Estimated by a model fitted to DFT

We ran estimated HSE06 on a complex of Y at a site normally held by Hf and substitutional Be on the Hf site at nearest-neighbour separation in polar orthorhombic HfO2 (Pca21) and found that its binding energy of the -1 complex is 0.99 eV.

When one Al atom in place of a host Ga atom in the first coordination shell of substitutional Sn on the Ga site in zinc-blende GaAs is calculated with ML-predicted HSE06, the neutral-state association energy is -0.01 eV.

We ran ML-HSE06 on Ag replacing a Ga atom next to a vacant N site in wurtzite GaN and found that its binding energy when E_F lies at the valence band's top is 1.61 eV.

We ran surrogate HSE06 on Te substituting for C beside a P atom occupying a C site in C (Fd-3m) and found that its charge-conserving binding energy for P_C(+1) + Te_C(+2) → P_C–Te_C(+3) is -3.57 eV.

We ran ML-HSE06 on one Mo atom in place of a host Zr atom next to Ba substituting for Zr in monoclinic ZrO2 (P21/c) and found that its binding energy with pair and constituents neutral is 3.95 eV.

We ran ML-HSE06 on the 1NN complex of the As-on-O substitution with the Ni_Si substitutional defect in sinoite (Si2N2O) and found that its binding energy in the neutral charge state is 3.1 eV.

When As on O's site next to Y on Ge's site in quartz-type GeO2 is calculated with surrogate HSE06, the binding energy (positive if they attract) (As_O(0) + Y_Ge(-1) → As_O–Y_Ge(-1)) is 0.55 eV.

When the Re_Si-Re_Zr pair in zircon-type ZrSiO4 is calculated with ML-HSE06, the binding energy (positive if they attract) (Re_Si(+1) + Re_Zr(0) → Re_Si–Re_Zr(+1)) is 0.86 eV.

When Mg on W's site next to interstitial N in bulk 2H-WS2 is calculated with ML-predicted HSE06, the binding energy (positive if they attract) (Mg_W(-1) + N_i(+1) → Mg_W–N_i(0)) is 1.61 eV.

We ran surrogate HSE06 on Ta on Sn's site next to Zr on Sn's site in rutile SnO2 (P42/mnm) and found that its binding energy (positive if they attract) (between neutral defects) is 0.16 eV.

We ran surrogate HSE06 on C at a site normally held by Si immediately neighbouring one Cu atom in an interstitial position in 4H-SiC and found that its binding energy (attraction positive) for C_Si(0) + Cu_i(0) → C_Si–Cu_i(0) is 1.55 eV.

When Nb occupying one B site directly beside a single Ti atom replacing B in BN (F-43m) is calculated with ML-HSE06, the binding energy at E_F = the valence band's top is -1.03 eV.